Values estimated by a neural network for real and hypothetical materials (not simulated directly):

With ML-DFT (r2SCAN), we obtain for Cs2Cd3S6 [C2/c] (at 300 K) an isotopically pure κph of 0.66 W/(m·K).